Estimates for ideal, clean interfaces

compound	method	remark	result
tin sesquisulfide (001) deposited on tin dioxide (110)	ML-predicted r2SCAN+rVV10	-	work per unit area to separate the interface into two free surfaces 0.5 J/m²
NbIr(101) deposited on xenon(111)	ML-predicted r2SCAN+rVV10	this method failed a lab check: work of separation	work per unit area to separate the interface into two free surfaces 0.3 J/m²
tantalum monoboride (010) deposited on lanthanum tristannide (100)	ML-predicted r2SCAN+rVV10	-	work per unit area to separate the interface into two free surfaces 3.5 J/m²
tetragonal germanium dioxide (110) deposited on InGaSb₂(112) [zincblende (110)]	ML-predicted r2SCAN+rVV10	-	work per unit area to separate the interface into two free surfaces 0.9 J/m²
I4/mmm Li2CN2(101) on R3c ZnSnO3(11-20)	ML-predicted r2SCAN+rVV10	-	work per unit area to separate the interface into two free surfaces 1 J/m²
tantalum dioxide (100) deposited on calcium carbonate (10-11)	ML-predicted r2SCAN+rVV10	this method failed a lab check: work of separation	work per unit area to separate the interface into two free surfaces 0.9 J/m²
SrNbO₃(010) deposited on Nb₃Au(100)	ML-predicted r2SCAN+rVV10	-	work per unit area to separate the interface into two free surfaces 2.7 J/m²
titanium trialuminide (001) deposited on PdCu₃(111)	ML-predicted r2SCAN+rVV10	-	work per unit area to separate the interface into two free surfaces 3.6 J/m²
Ag₂GeS₃(100) deposited on beryllium selenide (111)A	ML-predicted r2SCAN+rVV10	-	work per unit area to separate the interface into two free surfaces 0.4 J/m²
VNi₃(001) deposited on zinc metavanadate (10-1)	ML-predicted r2SCAN+rVV10	this method failed a lab check: work of separation	work per unit area to separate the interface into two free surfaces 2.8 J/m²
scandium trialuminide (100) deposited on ditungsten boride (211)	ML-predicted r2SCAN+rVV10	-	work per unit area to separate the interface into two free surfaces 4.1 J/m²
arsenic(0001) deposited on Ba₅Nb₄O₁₅(0001)	ML-predicted r2SCAN+rVV10	this method failed a lab check: work of separation	work per unit area to separate the interface into two free surfaces 0.3 J/m²
P21/m Pt6Si5(001) on P21/c NdPO4(001)	ML-predicted r2SCAN+rVV10	this method failed a lab check: work of separation	work per unit area to separate the interface into two free surfaces 1.1 J/m²
iron monostannide (20-21) deposited on tantalum hemicarbide (10-10)	ML-predicted r2SCAN+rVV10	-	work per unit area to separate the interface into two free surfaces 3.6 J/m²
I4/mmm NbPd3(101) on I4/mcm W5Si3(101)	ML-predicted r2SCAN+rVV10	-	work per unit area to separate the interface into two free surfaces 4.8 J/m²
tantalum nitride (10-10) (P-62m) deposited on dizirconium silicide (101)	ML-predicted r2SCAN+rVV10	-	work per unit area to separate the interface into two free surfaces 4 J/m²
Cu₃Al(100) deposited on NaInSe₂(01-12)	ML-predicted r2SCAN+rVV10	this method failed a lab check: work of separation	work per unit area to separate the interface into two free surfaces 0.8 J/m²
neodymium monotelluride (100) deposited on tungsten carbide (10-10)	ML-predicted r2SCAN+rVV10	-	work per unit area to separate the interface into two free surfaces 2.2 J/m²
LiTl(111) deposited on ScAlN₂(010) [wurtzite (10-10)]	ML-predicted r2SCAN+rVV10	this method failed a lab check: work of separation	work per unit area to separate the interface into two free surfaces 1.6 J/m²
R-3 ZnGeO3(0001) on P63/mmc Li3P(0001)	ML-predicted r2SCAN+rVV10	-	work per unit area to separate the interface into two free surfaces 1.7 J/m²
Fm-3m Pt(100) on Fm-3m YB12(111)	ML-predicted r2SCAN+rVV10	-	work per unit area to separate the interface into two free surfaces 5.2 J/m²
Pm-3m TmIn3(100) on F-43m BP(111)A	ML-predicted r2SCAN+rVV10	this method failed a lab check: work of separation	work per unit area to separate the interface into two free surfaces 2.3 J/m²
P-3m1 TiSe2(0001) on Pnnm FeAs2(101)	ML-predicted r2SCAN+rVV10	this method failed a lab check: work of separation	work per unit area to separate the interface into two free surfaces 0.8 J/m²
α-W(100) deposited on copper germanium telluride (101)	ML-predicted r2SCAN+rVV10	-	work per unit area to separate the interface into two free surfaces 3.3 J/m²
praseodymium dihydride (111) deposited on V₃Sn(100)	ML-predicted r2SCAN+rVV10	-	work per unit area to separate the interface into two free surfaces 2.1 J/m²
Pbcn Rh2O3(001) on Fm-3m Xe(110)	ML-predicted r2SCAN+rVV10	-	work per unit area to separate the interface into two free surfaces 0.3 J/m²
MgAg(100) deposited on barium hydride iodide (001)	ML-predicted r2SCAN+rVV10	this method failed a lab check: work of separation	work per unit area to separate the interface into two free surfaces 0.3 J/m²
Pnna SnWO4(010) on R-3m LiCoO2(0001)	ML-predicted r2SCAN+rVV10	-	work per unit area to separate the interface into two free surfaces 1 J/m²
Au(001) on BaWO4(001) (scheelite structure)	ML-predicted r2SCAN+rVV10	this method failed a lab check: a work of adhesion's change between two substrates	reversible work per unit area to separate the interface into two free surfaces 0.5 J/m²
terbium arsenide (100) deposited on Ir₃Ge₇(100)	ML-predicted r2SCAN+rVV10	-	work per unit area to separate the interface into two free surfaces 1.4 J/m²
hafnium carbide (100) deposited on yttrium sesquicarbide (100)	ML-predicted r2SCAN+rVV10	-	work per unit area to separate the interface into two free surfaces 1.7 J/m²
ruthenium diboride (100) deposited on dysprosium dihydride (111)	ML-predicted r2SCAN+rVV10	-	work per unit area to separate the interface into two free surfaces 2.6 J/m²